Machine-learning estimates, not calculations

At the ML-HSE06 level, a complex of Sb substituting for Si and a Co_i interstitial in Si-I (remark: shallow levels aren't counted) shows a thermodynamic +1/0 level above the valence band of 0.98 eV.
According to ML-HSE06, one Al atom in place of a host Hf atom paired with an empty Hf lattice site at nearest-neighbour distance in monoclinic HfO2 (P21/c) has a binding energy (Fermi level at mid-gap) of -0.01 eV.
At the ML-HSE06 level, a N_i interstitial beside an extra, interstitial Li atom in wurtzite GaN shows a neutral complex dissociation energy of 2 eV.
At the surrogate HSE06 level, O on C's site next to interstitial Cl in 4H-SiC shows a charge-conserving binding energy for O_C(+2) + Cl_i(+1) → O_C–Cl_i(+3) of -0.64 eV.
At the ML-predicted HSE06 level, fluorine at an oxygen site next to a nitrogen interstitial in α-Al2O3 (R-3c) shows a binding energy (positive if they attract) (between neutral defects) of 5.46 eV.
According to surrogate HSE06, one F atom in place of a host O atom and Be on the Zr sublattice on neighbouring sites in monoclinic ZrO2 (remark: shallow levels aren't counted) has a +2/+1 level, VBM-referenced of 0.54 eV.
At the ML-predicted HSE06 level, Sb on the Ga sublattice immediately neighbouring interstitial O in beta-Ga2O3 (C2/m) shows a pair binding energy at total charge +2 of -0.06 eV.
According to ML-estimated HSE06, one F atom in place of a host As atom directly beside the Ga_As substitutional defect in zinc-blende GaAs (F-43m) has a binding energy (attraction positive) for F_As(+2) + Ga_As(-1) → F_As–Ga_As(+1) of 0.94 eV.
At the estimated HSE06 level, the Cr_i-Cr_i complex in bixbyite In2O3 (remark: shallow levels aren't counted) shows a thermodynamic +2/+1 level above the valence band of 2.26 eV.